Estimated by a model fitted to DFT

We ran estimated HSE06 on F on O's site next to interstitial O in monoclinic ZrO2 (space group P21/c) and found that its binding energy E_b for Fermi level at the host's own trapped hole's level (positive if bound) is -0.98 eV.
When a tantalum dopant on a gallium site next to an oxygen dopant on a nitrogen site (TaGa–ON) in alpha-gallium nitride is calculated with surrogate HSE06, the binding energy E_b for n-type limit, E_F = E_c (positive if bound) is 0.28 eV.
We ran ML-estimated HSE06 on a sulfur dopant on an arsenic site next to a hafnium dopant on a gallium site (SAs–HfGa) in zincblende gallium arsenide (space group F-43m) and found that its binding energy E_b for Hf_Ga^{•} + S_As^{•} + 2 e⁻ ⇌ (Hf_Ga-S_As)^{×} (positive if bound) is 0.3 eV.
We ran ML-estimated HSE06 on the oxygen self-interstitial next to an iodine dopant on an oxygen site (O_i–I_O) in HfO2 (hafnia) (space group Pca2_1) and found that its binding energy E_b for E_F = E_v + E_g/2 (positive if bound) is 1.11 eV.
We ran ML-estimated HSE06 on Ge on B's site next to Hf on B's site in h-BN (space group P63/mmc) and found that its binding energy E_b for Ge_B′ + Hf_B^{×} ⇌ (Ge_B-Hf_B)′ (positive if bound) is 1.15 eV.
When an interstitial sodium atom next to an interstitial copper atom (Na_i–Cu_i) in α-quartz silica is calculated with estimated HSE06, the binding energy E_b for Cu_i′ + Na_i′ ⇌ (Cu_i-Na_i)′′ (positive if bound) is -0.01 eV.
When a sulfur dopant on an oxygen site next to a hafnium dopant on a titanium site (SO–HfTi) in anatase titanium dioxide (space group I4_1/amd) is calculated with surrogate HSE06, the binding energy E_b for neutral defects (positive if bound) is -0.23 eV.
When an interstitial hydrogen atom next to a molybdenum dopant on an aluminum site (H_i–Mo_Al) in w-aluminum nitride is calculated with ML-HSE06, the binding energy E_b for Mo_Al^{×} + H_i′ ⇌ (Mo_Al-H_i)′ (positive if bound) is 0.8 eV.